Estimates only: a machine-learned model predicted what each named method would give, and no value below is a calculation or measurement. Some random noise has been added.

The segregation energy per atom (most stable interface position minus a position inside the semiconductor) that ML-estimated r²SCAN assigns to Pt<sub>2</sub>Ge on Si (100) with tin on the Si sublattice at the interface (remark: an idealized interface) is -0.6 eV.
Here the segregation energy per atom (most stable interface position minus a position inside the semiconductor) for an extra vanadium atom between lattice sites sitting between the PtSi (MnP type) film and the Ge (111) surface (remark: an idealized interface) is given by ML-estimated r²SCAN as -1.70 eV.
Within ML-estimated r²SCAN, the bulk-to-interface transfer energy (dopant energy at the best interface site minus that in the semiconductor) for one boron atom in place of a host Si atom in the interfacial region of Ta<sub>2</sub>C/Si (100) (remark: an idealized interface) comes to -0.82 eV.
Note on the Li_i defect at the interface that SiGe (100) forms with Rh<sub>2</sub>Ge (Co2Si type) (remark: an idealized interface): dopant segregation energy with ML-estimated r²SCAN is -0.6 eV.
System: an interface between amorphous Zr<sub>0.9</sub>Al<sub>0.1</sub>O<sub>1.95</sub> and Si (100) containing interstitial tungsten (remark: an idealized interface; a learned potential made the glass); functional: ML-estimated r²SCAN; bulk-to-interface transfer energy (dopant energy at the best interface site minus that in the semiconductor): about 0.06 eV.
We consider the Se_Si substitutional defect at the interface that SiGe (100) forms with NbIr (relaxed from COD 2310164) (remark: an idealized interface), for which the ML-estimated r²SCAN dopant segregation energy (best interface site relative to the semiconductor interior, negative if the interface is preferred) is -1.4 eV.
Q: What is the ML-estimated r²SCAN energy of segregation (dopant at the optimal interface site minus dopant in the semiconductor) for substitutional bismuth at the boundary between Si (100) and a film of Hf<sub>5</sub>Ga<sub>3</sub> (remark: an idealized interface)? A: -2.07 eV.
Note that the ML-estimated r²SCAN segregation energy (best interface site versus semiconductor bulk, negative values favour pile-up) for a single tungsten interstitial placed at the YGa<sub>2</sub>-on-Si (100) interface (remark: an idealized interface) is -1.8 eV.
The ML-estimated r²SCAN segregation energy (energy change on moving the dopant from inside the semiconductor to its most stable interface site) for an interstitial niobium atom at the plane of contact between YGe and Si (111) (remark: an idealized interface) is -1.5 eV.
Note on interstitial copper at the plane of contact between PdGe and Si (100) (remark: an idealized interface): best-site segregation energy (interface minus semiconductor interior) with ML-estimated r²SCAN is -1.96 eV.
When nitrogen substituting for Si at an interface site in the Hf<sub>2</sub>Ga<sub>3</sub>/Si (110) stack (remark: an idealized interface) is treated with ML-estimated r²SCAN, the segregation energy per atom (most stable interface position minus a position inside the semiconductor) is about -3.9 eV.
According to ML-estimated r²SCAN, the best-site segregation energy (interface minus semiconductor interior) for an interstitial carbon atom placed at the amorphous Ga<sub>2</sub>O<sub>3</sub>-on-Si (100) interface (remark: an idealized interface; a learned potential made the glass) equals -0.8 eV.
The ML-estimated r²SCAN prediction for the segregation energy (best interface site versus semiconductor bulk, negative values favour pile-up) of sulfur at a site normally held by Ge located at the Ge (110)/NiSi boundary (remark: an idealized interface) is -2.36 eV.
